# Approximate values from a learned model for possibly hypothetical materials

(100) Sc$_{3}$MoN$_{4}$ surface (Pm$\bar{3}$m, cubic); ML-r2SCAN meta-GGA; workfunction: 2.45 eV